Machine-learning estimates, not calculations

[ML-r²SCAN+rVV10] P6_3/mmc Ti2GaN (0001) on a P6_3/mmc Ta3AlC2 (0001) substrate: work of separation per unit area = 5.77 J m-2
[ML-r²SCAN+rVV10] P-62m Pt2Ge(11-21) on P-3m1 Ho2O2Se(01-11) (remark: this method failed a lab check: work of separation): work of separation per unit area = 1.29 J m-2